Surrogate-model predictions

ML-r²SCAN+rVV10 predicts that P63/mmc Er(0001) on R-3m RbPrSe2(10-14) (remark: this method failed a lab check: work of separation) has an interfacial work of separation of 1.1 J/m².